ML estimates for real and hypothetical materials (not calculations).

ML-HSE06 with spin–orbit coupling predicts that CdSe/In0.5625Al0.125Ga0.3125As on In0.3125Ga0.6875As(001) (remark: this method failed a lab check) has a conduction-band offset (second layer minus the first layer) of 0.23 eV.